Output of a DFT surrogate for known or invented materials (not calculations)

According to ML-r²SCAN+rVV10, KLiTlCl<sub>3</sub> [P2<sub>1</sub>/m, no. 11] has a G of 7.1 GPa.
At the ML-HSE06 level, CuInSiO<sub>6</sub> [P4<sub>2</sub>nm, no. 102] shows an estimated energy band gap of 1.54 eV.
According to ML-r²SCAN+rVV10, without spin-orbit coupling, averaged at 300 K, over all directions, Li<sub>2</sub>B<sub>3</sub>O<sub>4</sub>N [Pm, no. 6] has an avg. m<sub>h</sub>* of 2.02 m0.
According to ML-r²SCAN+rVV10, melt-quenched amorphous TaGeZrO<sub>x</sub> (Ta:Ge:Zr = 58:28:14) (remark: a learned potential made the glass) has a Young's modulus E of 85 GPa.
According to an ML model of a dielectric-dependent hybrid + spin-orbit coupling, the junction between PbHf<sub>x</sub>Sn<sub>1−x</sub>O<sub>3</sub> (x = 0.25) and YLuO<sub>3</sub> on a (001) BiScO<sub>3</sub> substrate (remark: this method failed a lab check) has a conduction-band edge of the second layer above that of the first layer of 3.02 eV.
At the ML-RPBE level, a (100)-oriented YSc<sub>2</sub>Cu<sub>2</sub>BiS<sub>7</sub> surface [P-42m, no. 111] shows a DFT (RPBE) adsorption energy for O* of 0.83 eV.
At the ML-r²SCAN with HSE06's shift level, melt-quenched amorphous YSiO<sub>x</sub> (Y:Si = 79:21) (remark: a learned potential made the glass; this method failed a lab check) shows an estimated optical band gap E<sub>g</sub> from the Tauc plot of 5.62 eV.
At the ML-r2SCAN level, YNiGe<sub>12</sub>As<sub>8</sub>W [Cm, no. 8] shows an estimated energy band gap of 0.00 eV.
According to ML-r2SCAN, largely disordered CdPt on top of a-ZrO<sub>2</sub> (remark: a learned potential made the glass) has an unrelaxed W<sub>ad</sub> of 1.38 J/m2.
According to ML-r²SCAN+rVV10 with HSE06 band edges, Pm-3m CsPbF3(100) on R-3m NaInSe2(10-14) has a valence-band edge of the film above that of the substrate of -0.02 eV.
At the ML-r2SCAN level, a (111)-oriented Fe<sub>2</sub>TaSi surface [P4/mmm, no. 123] shows a surface energy of 2.26 J/m2.
According to ML-r2SCAN, Ti<sub>4</sub>Cr<sub>6</sub>InS<sub>16</sub> [P6<sub>3</sub>/mmc, no. 194] has a Drude plasma frequency of 0.81 eV.